Learned estimates of DFT results for possibly hypothetical materials

When Ir2Tl3H9 (space group R3m) is calculated with ML-DFT-r2SCAN, the formation energy is -0.05 eV atom⁻¹.
We ran ML-DFT-r2SCAN on ScIn3 in contact with Cd2SeTe(110) and found that its interfacial energy per unit area (γ_int) is -0.04 J/m^2.
When the (103) surface of Gd3AlCrGe4Ir3 (space group Pmmm) is calculated with ML-DFT-r2SCAN, the work function Φ is 3.89 eV.
When the amorphous Al0.7Ta0.3O1.54N0.17/4H-SiC heterojunction is calculated with ML-r²SCAN with hybrid band edges (remark: a learned potential made the glass; this method failed a lab check), the conduction-edge offset (Al0.7Ta0.3O1.54N0.17 minus 4H-SiC) is 0.55 eV.
We ran ML-DFT-r2SCAN on Ta2CuLiO6 (space group R3) and found that its αV/3 at 300 K is 9.3 ppm/°C.
We ran ML-DFT-r2SCAN on In2CaAs2 (space group P63/mmc) and found that its effective mass of holes is 0.152 m₀.
When the ordered RbI0.75Cl0.25(010) surface (space group Immm) is calculated with ML-r²SCAN+rVV10, the IP is 5.67 eV.
When zirconium hafnium aluminum lutetium oxide glass (Zr0.48Hf0.27Al0.2Lu0.05O1.875) is calculated with ML-r²SCAN+rVV10 (remark: a learned potential made the glass), the energy of formation is -3.61 eV atom⁻¹.
We ran ML-r²SCAN+rVV10 with HSE06 band edges on cubic SrTe(100) with a tetragonal Ba2PbO4(001) overlayer and found that its band offset VBM(Ba2PbO4) − VBM(SrTe) is -2.06 eV.
When C9H20Cl2N2O5Pt (space group P-1) is calculated with ML-DFT-r2SCAN, the bulk modulus B is 12.6 GPa.
We ran ML-HSE06+SOC on the Ge0.15625Si0.84375–ZnSe0.625S0.375 heterointerface, coherently strained to (001)-oriented ZnS0.1875Se0.8125 (remark: this method failed a lab check) and found that its band offset VBM(Si0.84375Ge0.15625) − VBM(ZnS0.375Se0.625) is 1.03 eV.
We ran an ML model of the study of adsorption in HSE06+D4 (starting from r²SCAN+rVV10's structures) on the strontium metavanadate(001) surface (space group P21/m) and found that its H* adsorption energy ΔE_ads (hybrid DFT, HSE06+D4) is -0.65 eV.